Approximate values: calculated results with some random noise added.

Applied to Lu on Hf's site next to N on O's site in monoclinic HfO2 (P21/c), approximate r²SCAN gives the ΔE relative to the closest pair (lowest found, q = -2, d = 3.84 Å) as about -0.1 eV.
The approximate r²SCAN value of the minimum segregation energy for antimony in tungsten at 400 K is -2.2 eV.
If approximate r²SCAN+rVV10 with HSE06 band edges is used for PtSeTe/PtSeS bilayer, the resulting conduction band offset of PtSeTe with respect to PtSeS is about 0.32 eV.
The entry for ZnSe0.5625Te0.4375/In0.5625Al0.4375As0.5625P0.4375 on In0.375Ga0.625As(110) (remark: this method failed a lab check: barrier for electrons) records the approximate HSE06 + spin-orbit coupling conduction band offset of In₀.₅₆₂₅Al₀.₄₃₇₅As₀.₅₆₂₅P₀.₄₃₇₅ with respect to ZnSe₀.₅₆₂₅Te₀.₄₃₇₅ as about -0.1 eV.
The approximate HSE result for the interfacial segregation energy relative to bulk GaAs of Al₀.₂₅Ga₀.₇₅As on (001) GaAs with O substitution for As at the interface (at a coverage of 1.56 × 10¹⁴ atoms cm⁻²) is about -0.50 eV.
With the approximate r²SCAN functional, the migration barrier along [1 0 1] for diffusion of interstitial Sn in monoclinic hafnium(IV) oxide (HfO₂) (P2₁/c, monoclinic, net charge 0) works out to about 2.34 eV.
Q: What is the approximate r²SCAN+rVV10 work per unit area to separate the interface into two free surfaces for I-43m Pd16S7(110) on F-43m BP(110) (remark: this method failed a lab check: work of separation)? A: about 2.53 J/m2.
The approximate r²SCAN data give the solute segregation energy ΔE_seg referenced to a bulk-like site in Si for Cu as an interstitial at the interface of GaP on Si(001) (0.84×10¹⁴ per cm²) as 0.0 eV.
Based on approximate r²SCAN+rVV10 with HSE06 band edges, the conduction band offset of PtTeS with respect to WSTe for PtTeS/WSTe bilayer (remark: unreliable, as it has next to no gap) is estimated at about -1.51 eV.
If approximate r²SCAN+rVV10 with HSE06 band edges is used for indium oxyfluoride (101) [Fddd] on aluminum antimonide (110) [F-43m], the resulting valence band offset of InOF with respect to AlSb is about -3.30 eV.
